- TiBa3O5 (Amm2): ML-DFT (r2SCAN) (remark: without LO-TO splitting) highest zone-center phonon frequency 664 cm⁻¹